Predictions of a model fitted to DFT for real and hypothetical materials (not simulated directly)

ML-r2SCAN+U run on tetragonal Ni6CrSc5O15 (I4/mcm) finished: splitting between the top valence band and the next same-spin band = 0.011 eV
ML-DFT (r2SCAN) run on orthorhombic CuAs3PbC4O6F23 (Pbcm) finished: splitting between the top valence band and the next same-spin band = 0.049 eV